According to ML-r²SCAN, O22 Te8 Zr3 (space group P$\bar{1}$) has a zero-point energy of 63.0 meV atom⁻¹. At the ML-r²SCAN level, Nb1 Ti3 Zn2 (space group P4/mmm) shows a Debye characteristic temperature of 346 K. According to ML-r²SCAN+SOC, Al1 F4 Fr1 (space group C2/c) has a conduction-band spin-splitting coefficient α of 0.0000 eV Å. At the ML-r²SCAN level, In2 S1 Sc1 Se1 Te2 Y1 (space group P$\bar{1}$) shows a predicted derivative of the smallest direct gap with respect to ln V of 3.83 eV. At the ML-r²SCAN+U level, Mg8Mn8SbPb7F48 (space group P-31c) shows a predicted electronic band gap E$_g$ with SOC included of 3.29 eV. At the ML-r²SCAN level, Ba1 In2 (space group P6$_3$/mmc) shows a CIE 1976 lightness of 83.7. At the ML-r²SCAN level, Al12 Ca16 O40 Sn2 Zr1 (space group P2$_1$/c) shows an effective LO phonon energy ħω_LO of 68.1 meV. According to ML-r²SCAN and r²SCAN+rVV10, lutetium oxybromide (LuOBr) (space group Pmmn) has a RI of 1.90. According to ML-r²SCAN, Cd1 Ga1 Gd1 (space group P$\bar{6}$2m) has a reflectivity at 633 nm of 55.9 %. At the ML-r²SCAN level, MnZn4P4O15 (space group C2/c) shows a maximum phonon wavenumber of 1223 cm⁻¹. According to ML-r²SCAN, Ge6Pd5Au5 (space group Pm-3n) has an interconnect figure of merit ρλ of 17.8 ×10⁻¹⁶ Ω m². According to ML-r²SCAN+rVV10, Cd1 Hg3 S8 Zn4 (space group P2) has a C11 of 101 GPa. At the ML-r²SCAN level, B1 Co2 Si1 Zr1 (space group I4mm) shows a speed of sound (transverse waves) of 4.50 km/s. According to ML-r²SCAN, Al1 Ga1 Sr2 (space group R3m) has a C12 of 16 GPa. At the ML-r²SCAN level, Co3Ge2 (space group P-3m1) shows a Fermi velocity v$_F$ (rms) of 3.77 ×10⁵ m/s. At the ML-r²SCAN level, Ni3 Pd7 (space group C2/m) shows a maximum atomic magnetic moment μ$_{max}$ of 1.13 μB. At the ML-r²SCAN+U level, FeSnSbO6 (space group P42nm) (at 300 K) shows a lattice contribution to the thermal conductivity of 23.6 W/m-K. At the ML-r²SCAN+rVV10 and r²SCAN level, Pr1 S3 Tm1 (space group P2$_1$/m) shows a C11 of 132 GPa. At the ML-r²SCAN+rVV10 level, Au1 La3 (space group Cmcm) shows an Im ε$_{inter}$ at ħω = 0.5 eV of 92. According to ML-r²SCAN, Ca4 Ir7 Rh1 Sn8 (space group I4/mmm) has a density of electronic states at ε$_F$ of 0.401 per eV per atom. At the ML-r²SCAN level, Co1 Ga2 La1 Ru1 (space group I$\bar{4}$m2) shows a degree of spin polarisation at the Fermi energy of -5 %. At the ML-r²SCAN+rVV10 with HSE06 band edges level, Im-3m W(110) on Pm-3m CsBr(100) (remark: this method failed a lab check) shows a p-type SBH of 3.55 eV. According to ML-r²SCAN, B1 Ir1 Pt2 Ti1 (space group P4/mmm) has an Im ε$_{inter}$ at ħω = 1 eV of 25.6. At the ML-r²SCAN+rVV10 shifted to the HSE06 gap level, B4 H4 N2 O1 S1 (space group P2$_1$/c) shows a n(589 nm) of 1.83.